{"formula": "In4GeSb4", "sg": "I4/m", "case": "Sb_Ge + Ge_Sb antisite pair, charge: 0", "xc": "ML-r2SCAN", "formation energy of a close antisite pair [eV]": 0.17}